In place of calculations or measurements, all entries below give a machine-learned model's estimate of what the named method would yield. Some random noise has been added.

The surrogate HSE06 prediction for the binding energy (drop in energy from two distant neutral defects to one neutral pair) of the 1NN complex of a single Si vacancy with a single vanadium atom replacing Si in SiGe, ordered as zinc blende (the real alloy is random) is 2.45 eV.
In the case of the Ru interstitial paired with Ta occupying one Si site at nearest-neighbour distance in SiGe (F-43m), the pair binding energy (neutral charge states, negative if unbound) from surrogate HSE06 is 2.0 eV.
The table lists the surrogate r2SCAN dopant segregation energy (positive if the dopant prefers the semiconductor interior to every interface site) for an extra Ru atom between lattice sites placed at the LaGa2-on-Ge(001) interface (remark: an idealized interface) as about -2.7 eV.
We consider substitutional vanadium next to substitutional F on the Ge site in Ge (Fd-3m) (remark: all defects neutral), for which the surrogate HSE06 pairwise binding energy is 2.1 eV.
Evaluating the relaxed separation work for the Zr(0001)/Ti-ended aluminium diboride-type TiB2(0001) junction incorporating 11.7 atoms of Si per square nanometre (remark: not checked against measurements) with surrogate r2SCAN gives 4.5 J/m².
If surrogate HSE06 is used for one H atom in an interstitial position and Be on the In sublattice in adjacent positions in the InGaAs2 (P-4m2) lattice, the resulting pair dissociation energy (energy needed to split the neutral pair into isolated neutral defects) is about 1.3 eV.
Method: surrogate HSE06; property: binding energy (neutral pair relative to its separate neutral parts, positive if bound); structure: the nearest-neighbour pair of the P-on-O substitution and an extra Ru atom between lattice sites in θ-Al2O3; value: about 4.6 eV.
The surrogate HSE06 value of the neutral-pair binding energy for an interstitial Cu atom immediately neighbouring a single W atom replacing Ge in SiGe is 2.6 eV.
The table lists the surrogate r2SCAN+rVV10 work of separation (relaxed separated slabs minus the joined interface, per unit area, with the impurity on its preferred side) for the Cu(111)-on-Ti-ended Ti5Si3(10-11) (Mn5Si3 structure) interface carrying Mn at an areal density of 2.5 nm^-2 (remark: this method has passed no lab check, and failed one on pairs that react) as 3.4 J/m².
Within the surrogate r2SCAN approximation, the relaxed separation energy per unit area for the Ta(110)/bixbyite-type In2O3(110) interface with 8.3e14 S atoms per square centimetre (remark: not checked against measurements) takes the value 1.0 J/m².
The surrogate r2SCAN+rVV10 value of the interfacial work of separation for the Ag(001)/ZrO2(100) (polar orthorhombic hafnia structure) interface with 9.7 atoms/nm² of Cl (remark: this method failed a lab check: a work of adhesion's change between two substrates) is about 0.5 J/m².
Note that the surrogate HSE06 binding energy for a complex of Li at an interstitial site and the Ag_Ge substitutional defect at nearest-neighbour separation in Ge (remark: all defects neutral) is about 1.1 eV.
Based on surrogate HSE06, the binding energy (neutral pair relative to its separate neutral parts, positive if bound) for the La_Si substitutional defect directly beside substitutional Li on the Si site in SiGe is estimated at about 1.6 eV.
For interstitial Cr at the buried interface of Li-covered Si(001) (remark: an idealized interface), the surrogate r2SCAN segregation energy (minimum dopant energy over interface sites minus its energy within the semiconductor) is -1.0 eV.
The surrogate r2SCAN+rVV10 result for the relaxed work of separation (impurity left on the energetically preferred surface) of Ir(001) on TiO2-ended BaTiO3(001) (cubic perovskite structure) with C at a dose of 9.5e14 cm^-2 between them (remark: this method failed a lab check: a work of adhesion's change between two substrates) is 2.0 J/m2.
The short answer is that the surrogate HSE06 pair dissociation energy (energy needed to split the neutral pair into isolated neutral defects) for the W_i defect and the Nb_Si substitutional defect in adjacent positions in the SiGe, ordered as zinc blende (the real alloy is random) lattice is 1.6 eV.
